Estimates for ideal, clean interfaces

## Li3PO4(101) (Pnma) on a ZnSnAs2(100) (I-42d) substrate
surrogate r2SCAN+rVV10 results
work of interfacial separation: 0.69 J m-2

## TiGe2(111) (Fddd) on a NdS(100) (Fm-3m) substrate
surrogate r2SCAN+rVV10 results
work of interfacial separation: 1.17 J m-2

## Pd3S(110) (Cmcm) on a Mn2Au(001) (I4/mmm) substrate
surrogate r2SCAN+rVV10 results
work of interfacial separation: 3.38 J m-2

## HfIr3(111) (Pm-3m) on a KCuO2(110) (Cmcm) substrate
surrogate r2SCAN+rVV10 results
remark: this method failed a lab check: work of separation
work of interfacial separation: 1.72 J m-2

## P4/mmm SrNb4O6(001) on Pbam PbZrO3(001)
surrogate r2SCAN+rVV10 results
remark: this method failed a lab check: work of separation
work of interfacial separation: 2.71 J m-2

## NbP(001) (I41md) on a Nb21S8(100) (I4/m) substrate
surrogate r2SCAN+rVV10 results
work of interfacial separation: 4.18 J m-2

## ZnTe(111)A (F-43m) on a ZnGeO3(0001) (R-3) substrate
surrogate r2SCAN+rVV10 results
work of interfacial separation: 0.64 J m-2

## FePt(101) (P4/mmm) on an In2Si2O7(010) (C2/m) substrate
surrogate r2SCAN+rVV10 results
remark: this method failed a lab check: work of separation
work of interfacial separation: 1.33 J m-2

## Sc3InN(111) (Pm-3m) on an YOF(0001) (R-3m) substrate
surrogate r2SCAN+rVV10 results
remark: this method failed a lab check: work of separation
work of interfacial separation: 1.4 J m-2

## Pt3Sn(111) on top of BaF2(111)
surrogate r2SCAN+rVV10 results
remark: this method failed a lab check: a work of adhesion's change between two substrates
work of separation (WoS): 0.51 J m-2

## TiAl(001) (P4/mmm) on a Ti2GaN(10-10) (P63/mmc) substrate
surrogate r2SCAN+rVV10 results
work of interfacial separation: 2.73 J m-2

## Ru(10-11) (P63/mmc) on a MnAs(10-11) (P63/mmc) substrate
surrogate r2SCAN+rVV10 results
work of interfacial separation: 3.56 J m-2

## Cd(0001) on top of BeAl2O4(100)
surrogate r2SCAN+rVV10 results
remark: this method failed a lab check: a work of adhesion's change between two substrates
work of separation (WoS): 1.07 J m-2

## TiSb2(101) (I4/mcm) on a Zr3Si(100) (P42/n) substrate
surrogate r2SCAN+rVV10 results
work of interfacial separation: 2.82 J m-2

## P-6m2 NbN(10-11) on Pnma TlF3(010)
surrogate r2SCAN+rVV10 results
remark: this method failed a lab check: work of separation
work of interfacial separation: 6.41 J m-2

## SrHg(100) (Pm-3m) on a LaCuOSe(100) (P4/nmm) substrate
surrogate r2SCAN+rVV10 results
remark: this method failed a lab check: work of separation
work of interfacial separation: 1.18 J m-2

## NbAs2(20-1) (C2/m) on a GeS(100) (Pnma) substrate
surrogate r2SCAN+rVV10 results
remark: this method failed a lab check: work of separation
work of interfacial separation: 0.6 J m-2

## Ca2Al2O5(110) (Ima2) on a KF(100) (Fm-3m) substrate
surrogate r2SCAN+rVV10 results
work of interfacial separation: 0.86 J m-2

## Nb3Te(111) (Pm-3n) on a PbTiO3(100) (P4mm) substrate
surrogate r2SCAN+rVV10 results
remark: this method failed a lab check: work of separation
work of interfacial separation: 2.37 J m-2

## DyH2(111) (Fm-3m) on a Ge(111) (Fd-3m) substrate
surrogate r2SCAN+rVV10 results
remark: this method failed a lab check: work of separation
work of interfacial separation: 1.71 J m-2

## NiSi(001) (Pnma) on a Nb(110) (Im-3m) substrate
surrogate r2SCAN+rVV10 results
work of interfacial separation: 4.02 J m-2

## Pd(111) on KBr(110) (rock salt structure)
surrogate r2SCAN+rVV10 results
remark: this method failed a lab check: a work of adhesion's change between two substrates
work of separation (WoS): 0.63 J m-2

## I4/mmm Mn3Ga(001) on R-3m B6O(01-12)
surrogate r2SCAN+rVV10 results
remark: this method failed a lab check: work of separation
work of interfacial separation: 3.51 J m-2

## P-6m2 WC(10-10) on I4/mmm Y2BiO2(001)
surrogate r2SCAN+rVV10 results
work of interfacial separation: 3.39 J m-2

## NdCd(110) (Pm-3m) on an Y6WO12(01-12) (R-3) substrate
surrogate r2SCAN+rVV10 results
remark: this method failed a lab check: work of separation
work of interfacial separation: 1.81 J m-2

## Hf2S(10-12) (P63/mmc) on an Ag2BaGeS4(001) (I-42m) substrate
surrogate r2SCAN+rVV10 results
remark: this method failed a lab check: work of separation
work of interfacial separation: 2.74 J m-2

## Pnma NiSi(111) on Imm2 Cu2SnTe3(121)
surrogate r2SCAN+rVV10 results
work of interfacial separation: 1.68 J m-2

## Zr(0001) (P63/mmc) on a Co2MnGe(110) (Fm-3m) substrate
surrogate r2SCAN+rVV10 results
work of interfacial separation: 4.26 J m-2

## LuNiSb(110) (F-43m) on a HfSe3(10-1) (P21/m) substrate
surrogate r2SCAN+rVV10 results
work of interfacial separation: 1.78 J m-2

## PdCoO2(01-15) (R-3m) on a BaMg2Bi2(0001) (P-3m1) substrate
surrogate r2SCAN+rVV10 results
remark: this method failed a lab check: work of separation
work of interfacial separation: 2.18 J m-2

## P42/mnm MgH2(101) on Pnma BaCO3(100)
surrogate r2SCAN+rVV10 results
work of interfacial separation: 0.77 J m-2

## BaSnO3(100) (Pm-3m) on a PtGeSe(100) (Pca21) substrate
surrogate r2SCAN+rVV10 results
work of interfacial separation: 1.83 J m-2